Learned estimates of DFT results for real and hypothetical materials:

ML-r2SCAN with HSE06 band edges run on Mg2TaN3 in Cmc21, Li on Mg's site, in the growth that favours it most (remark: further charges may be stable) finished: defect formation energy of the +1 charge state for EF at the valence band edge = 2.3 eV
ML-r2SCAN+rVV10 run on CuSnTe3 in C2 finished: net magnetic moment μ = 0.00 μB per atom